Estimates, from a fitted model

ML-estimated bandgap [electron-volts]:
RbDy2Ag3Te4.5S0.5 = 1.29
SmTlSe2 = 1.48
Fm-3m Pb0.9Ag0.1Te = 0.29
Cc Rb2MgGe2S6 = 2.99
Zn0.95Hg0.05GeN2 = 2.86
BaV2Cu0.3O5.7 = 1.58
Sr3Ge2S1.4Se0.6 = 1.14
Li7YPN5 = 3.54
RuSi0.4Ge0.6 = 0.20
Mo0.9Ti0.1Se2 = 1.26
Nb0.25N0.75CdClO4 = 3.84
BaLaAlSe4 = 2.92
RbTa0.6P0.4PbO4 = 3.59
Cs2Cu3As4O12 = 2.67
La0.89Sc0.11GaO3 = 4.61
BeAlSn0.35Ge0.65N3 = 4.24